Calculated results with some random noise added

approximate HSE06 run on β-Ga2O3, nearest-neighbour configuration of N substituting for O and C occupying one O site finished: distance of the +3/+1 level below the conduction band = 1.94 eV
approximate HSE06 run on rhombohedral LaAlO3, Si_Al-V_O complex finished: depth of the +3/+2 level below the CBM = 1.6 eV
approximate HSE06 run on wurtzite ZnO, N on O's site next to N on O's site finished: distance of the +2/-1 level below the conduction band = 0.27 eV
approximate HSE06 run on 4H-SiC (space group P63mc), Sc substituting for Si with the Cl-on-C substitution as its nearest neighbour finished: CBM-referenced depth of ε(0/-1) = -0.14 eV